Estimates for ideal, clean interfaces

When Zr3Si(100) deposited on VIr3(100) is calculated with surrogate r²SCAN+rVV10, the work of separation per unit area is 5.17 J m-2.

We ran surrogate r²SCAN+rVV10 on VN(100) deposited on Ba2MgWO6(100) (remark: this method failed a lab check: work of separation) and found that its work of separation per unit area is 2.36 J m-2.

When MnPt(110) deposited on PtTe2(0001) is calculated with surrogate r²SCAN+rVV10, the work of separation per unit area is 1.57 J m-2.

When orthorhombic BaTiO3(100) deposited on MoSe2(0001) is calculated with surrogate r²SCAN+rVV10, the work of separation per unit area is 0.48 J m-2.

When AuBr(001) deposited on BaZnF4(010) is calculated with surrogate r²SCAN+rVV10, the work of separation per unit area is 0.21 J m-2.

We ran surrogate r²SCAN+rVV10 on Tc(10-11) deposited on Cu(100) and found that its work of separation per unit area is 4.28 J m-2.

We ran surrogate r²SCAN+rVV10 on Ru(10-11) deposited on CoAl(110) and found that its work of separation per unit area is 4.83 J m-2.

When P6/mmm HfB2(11-20) on P63/mmc MoSe2(0001) is calculated with surrogate r²SCAN+rVV10 (remark: this method failed a lab check: work of separation), the work of separation per unit area is 0.82 J m-2.

When Ce(001) on TiO2-ended BaTiO3(001) (cubic perovskite type) is calculated with surrogate r²SCAN+rVV10 (remark: this method failed a lab check: a work of adhesion's change between two substrates), the interface separation energy is 2.84 J m-2.

We ran surrogate r²SCAN+rVV10 on NiAl(110) on Mo2N(001) (anti-anatase type) (remark: this method has passed no lab check, and failed one on pairs that react) and found that its interface separation energy is 3 J m-2.

When NiSi2(110) deposited on CuRhO2(10-14) is calculated with surrogate r²SCAN+rVV10 (remark: this method failed a lab check: work of separation), the work of separation per unit area is 2.85 J m-2.

We ran surrogate r²SCAN+rVV10 on Ti2C(100) deposited on tetragonal PbTiO3(210) (remark: this method failed a lab check: work of separation) and found that its work of separation per unit area is 3.48 J m-2.

When WB2(0001) deposited on NbGa3(001) is calculated with surrogate r²SCAN+rVV10, the work of separation per unit area is 4.87 J m-2.

We ran surrogate r²SCAN+rVV10 on Fddd TiGe2(111) on Fd-3m Ge(100) (remark: this method failed a lab check: work of separation) and found that its work of separation per unit area is 1.58 J m-2.

We ran surrogate r²SCAN+rVV10 on LaPb3(110) deposited on TaB2(10-11) and found that its work of separation per unit area is 1.68 J m-2.

When Fe(100) deposited on LaTe(100) is calculated with surrogate r²SCAN+rVV10, the work of separation per unit area is 1.5 J m-2.

When Tb(0001) deposited on Ti2AlN(0001) is calculated with surrogate r²SCAN+rVV10, the work of separation per unit area is 3.14 J m-2.

When CaAg(010) deposited on NaAlF4(010) is calculated with surrogate r²SCAN+rVV10 (remark: this method failed a lab check: work of separation), the work of separation per unit area is 0.37 J m-2.

When Ir(111) deposited on NdHg(110) is calculated with surrogate r²SCAN+rVV10, the work of separation per unit area is 3.53 J m-2.

When InTe(111) deposited on Ir(100) is calculated with surrogate r²SCAN+rVV10, the work of separation per unit area is 2.87 J m-2.

When PrPt2(110) deposited on cubic TaN(100) is calculated with surrogate r²SCAN+rVV10, the work of separation per unit area is 2.36 J m-2.

When Fm-3m LaTe(100) on F-43m TbNiSb(100) is calculated with surrogate r²SCAN+rVV10 (remark: this method failed a lab check: work of separation), the work of separation per unit area is 1.64 J m-2.

When Pm-3m Ti3AlC(100) on P-1 Nb2Se9(001) is calculated with surrogate r²SCAN+rVV10 (remark: this method failed a lab check: work of separation), the work of separation per unit area is 3.23 J m-2.

We ran surrogate r²SCAN+rVV10 on NbIr3(110) deposited on Ni3P(110) and found that its work of separation per unit area is 3.85 J m-2.